# Surrogate-model predictions for possibly hypothetical materials (not simulated directly)

an ML model of a dielectric-dependent hybrid + spin-orbit coupling predicts that β-Al₀.₅In₀.₂₅Ga₁.₂₅O₃/β-Al₁.₂₅In₀.₅Ga₀.₂₅O₃, strained to β-Al₀.₅Ga₁.₅O₃ (2̄01) (remark: this method failed a lab check) has a conduction band lineup (β-Al₁.₂₅In₀.₅Ga₀.₂₅O₃ measured from β-Al₀.₅In₀.₂₅Ga₁.₂₅O₃) of 0.3 eV.

an ML model of a dielectric-dependent hybrid + spin-orbit coupling predicts that β-(AlₓGa₁₋ₓ)₂O₃ (x = 0.375)/β-Al₀.₇₅In₀.₅Ga₀.₇₅O₃, strained to β-Al₀.₅In₀.₂₅Ga₁.₂₅O₃ (2̄01) (remark: this method failed a lab check) has a conduction band lineup (β-Al₀.₇₅In₀.₅Ga₀.₇₅O₃ measured from β-Al₀.₇₅Ga₁.₂₅O₃) of -0.3 eV.